Estimated by a model fitted to DFT

Crystal; Case; Theory; Remark; Position of the +2/+1 level above the VBM [eV]
diamond; Se_C-Sn_C pair; ML-HSE06; shallow levels aren't counted; 2.3